Learned estimates of DFT results for materials that may not exist.

Calculations on a P2_1/c ZrO2(110)/Pm-3m LaAlO3(110) heterostructure with ML-r2SCAN+rVV10 with HSE06 band edges yield a ΔEv (ZrO2 relative to LaAlO3) of -0.09 eV.
With ML-r2SCAN+rVV10 with HSE06 band edges, we obtain for an I4_1/amd HfSiO4(100)/I-42d CdGeAs2(101) heterostructure, fit 2 a ΔEv (HfSiO4 relative to CdGeAs2) of -4.22 eV.
With ML-r2SCAN+rVV10 with HSE06 band edges, we obtain for a P-6m2 GaSe(0001)/R-3m B6P(10-11) heterostructure a ΔEv (GaSe relative to B6P) of 1.51 eV.
Calculations on a P6_3mc InN(10-10)/Pbca PtSe2(001) heterostructure, fit 2 with ML-r2SCAN+rVV10 with HSE06 band edges yield a ΔEv (InN relative to PtSe2) of -0.77 eV.
With ML-r2SCAN+rVV10 with HSE06 band edges, we obtain for a Pnma CaH2(001)/Fm-3m Rb2Te(110) heterostructure a ΔEv (CaH2 relative to Rb2Te) of -0.63 eV.
With ML-r2SCAN+rVV10 with HSE06 band edges, we obtain for a C2/m SrBi2O4(100)/I-42d CuGaSe2(101) heterostructure a ΔEv (SrBi2O4 relative to CuGaSe2) of -1.28 eV.
With ML-r2SCAN+rVV10 with HSE06 band edges, we obtain for Fm-3m Li2Se(111) on Pnma CaTiO3(001) a ΔEv (Li2Se relative to CaTiO3) of 2.21 eV.
With ML-r2SCAN+rVV10 with HSE06 band edges, we obtain for an I4/mmm Ba2SnO4(001)/P2_1/c La2Si2O7(011) heterostructure a ΔEv (Ba2SnO4 relative to La2Si2O7) of 0.64 eV.
Calculations on a C2/m Gd3BiO3(100)/Fm-3m KF(100) heterostructure with ML-r2SCAN+rVV10 with HSE06 band edges (remark: 4f levels left out) yield a ΔEv (Gd3BiO3 relative to KF) of 7.04 eV.
With ML-r2SCAN+rVV10 with HSE06 band edges, we obtain for a C2/c Bi2Se3O10(100)/Fm-3m SrF2(110) heterostructure, fit 2 a ΔEv (Bi2Se3O10 relative to SrF2) of 1.14 eV.
Calculations on a Fm-3m SrO(100)/R3m Ga3PO7(11-20) heterostructure with ML-r2SCAN+rVV10 with HSE06 band edges yield a ΔEv (SrO relative to Ga3PO7) of 1.11 eV.
With ML-r2SCAN+rVV10 with HSE06 band edges, we obtain for an I4_1/a HfGeO4(001)/R-3m BaNiF6(10-10) heterostructure a ΔEv (HfGeO4 relative to BaNiF6) of 2.11 eV.
Calculations on a P6_3mc AlN(11-20)/Fm-3m SrSe(100) heterostructure with ML-r2SCAN+rVV10 with HSE06 band edges yield a ΔEv (AlN relative to SrSe) of -1.21 eV.
Calculations on an Amm2 BaTiO3(010)/R-3c GaBO3(10-14) heterostructure with ML-r2SCAN+rVV10 with HSE06 band edges yield a ΔEv (BaTiO3 relative to GaBO3) of 0.59 eV.
Calculations on a F-43m CuBr(110)/Fm-3m Na2Te(110) heterostructure with ML-r2SCAN+rVV10 with HSE06 band edges yield a ΔEv (CuBr relative to Na2Te) of 0.43 eV.
With ML-r2SCAN+rVV10 with HSE06 band edges, we obtain for F-43m YNiSb(110) on P-4m2 InGaSb2(100) [zincblende (110)] a ΔEv (YNiSb relative to InGaSb2) of 0.21 eV.